Values estimated by a neural network for materials that may not exist (not simulated directly).

an ML model of a dielectric-dependent hybrid + SOC run on Bi0.5La0.5LuO3/BaSnO3 interface, coherently strained to (001)-oriented BiLuO3 (remark: this method failed a lab check) finished: hole barrier from the first layer into the second = 1.47 eV